Surrogate-model predictions

Formula; Symmetry; Case; Functional; Result
monoclinic HfO₂; P2₁/c; Be_Hf–Zr_Hf pair; estimated HSE06 hybrid DFT; complex binding energy (positive if bound) for Be_Hf⁺¹ + Zr_Hf⁰ → (Be_Hf–Zr_Hf)⁺¹ 0.14 eV
A-La₂O₃; -; V_O–Liᵢ pair; ML-estimated HSE06 hybrid DFT; complex binding energy (positive if bound) for neutral defects 0.46 eV
2H-WSe₂; P6₃/mmc; Li_W–N_Se pair; surrogate HSE06 hybrid DFT; complex binding energy (positive if bound) for Li_W⁻¹ + N_Se⁻¹ → (Li_W–N_Se)⁻² 0.05 eV
2H-AlN; -; Si_Al–Liᵢ pair; surrogate HSE06 hybrid DFT; complex binding energy (positive if bound) for E_F at midgap -0.57 eV
zincblende CdTe; -; As_Cd–F_Te pair; ML-HSE06 hybrid DFT; complex binding energy (positive if bound) for neutral defects 1.44 eV
diamond cubic Si; Fd-3m; substitutional boron atom paired with vanadium at an interstitial site; estimated HSE06 hybrid DFT; complex binding energy (positive if bound) for B_Si⁻¹ + vanadiumᵢ⁺² → (B_Si–vanadiumᵢ)⁺¹ 0.96 eV
2H-MoS₂; P6₃/mmc; O_S–Cuᵢ pair; ML-estimated HSE06 hybrid DFT; complex binding energy (positive if bound) for O_S⁰ + Cuᵢ⁺¹ → (O_S–Cuᵢ)⁺¹ 0.2 eV
wurtzite GaN; -; Ca_Ga–Hf_Ga pair; ML-HSE06 hybrid DFT; complex binding energy (positive if bound) for neutral defects 3.28 eV